Surrogate-model predictions

formula, method, remark, W_sep [J m-2]
R-3m NaLuS2(10-14) on a Fddd Sc2Te3(001) substrate, ML-predicted r2SCAN+rVV10, -, 0.5
Fm-3m Au(111) on a Fd-3m YRh2(100) substrate, ML-predicted r2SCAN+rVV10, -, 3.2
Pmmn Ag3Sn(100) on a Pnma LaYO3(110) substrate, ML-predicted r2SCAN+rVV10, this method failed a lab check: work of separation, 0.9
Pnma NiGe(001) on a P63/mmc Sr(0001) substrate, ML-predicted r2SCAN+rVV10, -, 2
Fm-3m Fe3Al(100) on a P213 CoSi(100) substrate, ML-predicted r2SCAN+rVV10, -, 4.1
P-6m2 MoP(10-11) on a Pm-3n Nb3Ge(110) substrate, ML-predicted r2SCAN+rVV10, -, 4.5
Pmmn Cu3Al(100) on F-43m GaN(110), ML-predicted r2SCAN+rVV10, this method failed a lab check: work of separation, 2.1
Fd-3m Lu2Ti2O7(100) on a Pnma Sr3SiO(010) substrate, ML-predicted r2SCAN+rVV10, -, 2.3
Pm-3m PrCd(100) on a P63/mmc Ti3AlC2(0001) substrate, ML-predicted r2SCAN+rVV10, -, 2.7
I-4 Zr3Te(110) on a Cmc21 Ag5SbS4(010) substrate, ML-predicted r2SCAN+rVV10, this method failed a lab check: work of separation, 3.8
Pbam Y4C5(010) on a P21/c MoO2(010) substrate, ML-predicted r2SCAN+rVV10, -, 2.1
P63/mmc BaAgSb(10-10) on P2/c ScTaO4(010), ML-predicted r2SCAN+rVV10, -, 0.6